non-crystalline Ti<sub>0.53</sub>Hf<sub>0.28</sub>Al<sub>0.19</sub>O<sub>1.91</sub> was studied in ML-r2SCAN (remark: a learned potential made the glass), where its static dielectric constant equals 21.
Within ML-r2SCAN, non-crystalline Se<sub>0.5</sub>S<sub>0.44</sub>Zn<sub>0.06</sub> (remark: a learned potential made the glass) is found to have a static dielectric constant of 6.9.
amorphous Ta59B29Al12 oxide was studied in ML-r2SCAN (remark: a learned potential made the glass), where its static dielectric constant equals 12.
Within ML-r2SCAN, non-crystalline Zr<sub>0.6</sub>Ta<sub>0.31</sub>Ti<sub>0.09</sub>O<sub>2.15</sub> (remark: a learned potential made the glass) is found to have a static dielectric constant of 22.